ML estimates for real and hypothetical materials.

compound	symmetry	system	theory	swap energy ΔE_swap for two nearby atoms [eV]
ZnGa4P4S	R3m	P and Ga on each other's sites, charge: 0	ML-r2SCAN+rVV10	2.44
ordered GaSb0.75As0.25	P-43m	As_Sb + Sb_As antisite pair, charge: 0	ML-r2SCAN+rVV10	-0.15